Machine-learning estimates, not calculations

At the surrogate hybrid DFT (HSE06) level, molybdenum diffusing interstitially in diamond-cubic Ge [Fd-3m] (+3 charge state) shows a migration barrier of 1.4 eV.

At the estimated hybrid DFT (HSE06) level, Ga on Cd's site next to I on Te's site in zinc-blende CdTe [F-43m] shows a pair binding energy (isolated defects minus complex) for neutral pair from neutral constituents of -0.13 eV.

At the ML-DFT (r2SCAN) level, H migration by the interstitial mechanism in In2O3 [Ia-3] (bixbyite, charge +1) shows a migration barrier of 0.84 eV.

At the ML-hybrid DFT (HSE06) level, a hafnium–cadmium defect pair (Hf_Si–Cd_Si) in low quartz (SiO2) shows a pair binding energy (isolated defects minus complex) for neutral pair from neutral constituents of 0.97 eV.

According to surrogate hybrid DFT (HSE06), N on O's site next to interstitial Cu in wurtzite ZnO [P63mc] (remark: shallow levels aren't counted) has a double donor level (2+/+) above Ev of 0.38 eV.

At the ML-hybrid DFT (HSE06) level, a silicon–silver defect pair (Si_Ga–Ag_Zn) in InGaZnO4 [P2/m] (atomically ordered alloy) shows a pair binding energy (isolated defects minus complex) for (Ag_Zn–Si_Ga)^{+} from Ag_Zn^{0} + Si_Ga^{+} of 0.25 eV.

At the estimated hybrid DFT (HSE06) level, a cobalt–strontium defect pair (Co_i–Sr_Cu) in cuprite (Cu2O) shows a pair binding energy (isolated defects minus complex) for (Sr_Cu–Co_i)^{0} from Sr_Cu^{+} + Co_i^{-} of 0.95 eV.

According to ML-estimated hybrid DFT (HSE06), a carbon–carbon defect pair (C_i–C_S) in cubic ZnS has a pair binding energy (isolated defects minus complex) for (C_S–C_i)^{+} from C_S^{0} + C_i^{+} of 3.45 eV.

At the estimated hybrid DFT (HSE06) level, a strontium–magnesium defect pair (Sr_Si–Mg_Si) in beta-Si3N4 [P63/m] shows a pair binding energy (isolated defects minus complex) for neutral pair from neutral constituents of 1.92 eV.

According to surrogate hybrid DFT (HSE06), a tungsten–carbon defect pair (W_B–C_N) in h-BN has a pair binding energy (isolated defects minus complex) for EF at the CBM of 0.15 eV.

According to ML-predicted DFT (r2SCAN), boron diffusing interstitially in wurtzite AlN [P63mc] (+1 charge state) has a migration barrier of 1.28 eV.

According to estimated hybrid DFT (HSE06), a gallium–carbon defect pair (Ga_La–C_O) in rhombohedral perovskite LaAlO3 has a pair binding energy (isolated defects minus complex) for (C_O–Ga_La)^{4+} from C_O^{4+} + Ga_La^{0} of 2.18 eV.

At the ML-hybrid DFT (HSE06) level, Zr migration by the interstitial mechanism in AlAs [F-43m] (zinc-blende, charge +2) shows a migration barrier of 1.86 eV.

At the ML-predicted DFT (r2SCAN) level, molybdenum diffusing interstitially in zincblende GaP [F-43m] (+3 charge state) shows a migration barrier of 1.73 eV.

At the ML-estimated hybrid DFT (HSE06) level, a vacancy–zinc defect pair (Va_S–Zn_Mo) in 2H-MoS2 shows a pair binding energy (isolated defects minus complex) for EF at midgap of 1.08 eV.

At the ML-estimated DFT (r2SCAN) level, Cd migration by the vacancy mechanism in GaSb [F-43m] (zinc-blende, on Ga's site, paired with a vacancy of Ga, charge -4) shows a migration barrier of 2.01 eV.

At the ML-predicted hybrid DFT (HSE06) level, a fluorine–tin defect pair (F_i–Sn_Mg) in rocksalt MgO shows a pair binding energy (isolated defects minus complex) for neutral pair from neutral constituents of 4.06 eV.

According to surrogate hybrid DFT (HSE06), a hydrogen–zinc defect pair (H_i–Zn_Sc) in cubic Sc2O3 (remark: shallow levels aren't counted) has a donor level (+/0) above Ev of 0.74 eV.

According to ML-predicted hybrid DFT (HSE06), a tantalum–silicon defect pair (Ta_Al–Si_Al) in corundum (Al2O3) (remark: shallow levels aren't counted) has a double acceptor level (-/2-) above Ev of 7.35 eV.

At the ML-estimated DFT (r2SCAN) level, Co migration by the interstitial mechanism in SiC [P63mc] (4H, charge +2) shows a migration barrier of 2.32 eV.

According to ML-predicted hybrid DFT (HSE06), a lanthanum–carbon defect pair (La_Ga–C_O) in monoclinic Ga2O3 has a pair binding energy (isolated defects minus complex) for (C_O–La_Ga)^{4+} from C_O^{4+} + La_Ga^{0} of -0.07 eV.

According to ML-estimated hybrid DFT (HSE06), a chromium–antimony defect pair (Cr_i–Sb_Si) in diamond cubic Si [Fd-3m] has a pair binding energy (isolated defects minus complex) for (Sb_Si–Cr_i)^{2+} from Sb_Si^{+} + Cr_i^{+} of -0.36 eV.

At the estimated DFT (r2SCAN) level, molybdenum diffusing interstitially in tetragonal SnO [P4/nmm] (+4 charge state) shows a migration barrier of 1.25 eV.

According to surrogate hybrid DFT (HSE06), a sulfur–indium defect pair (S_O–In_Ge) in α-quartz GeO2 has a pair binding energy (isolated defects minus complex) for (In_Ge–S_O)^{3+} from In_Ge^{+} + S_O^{2+} of 3.39 eV.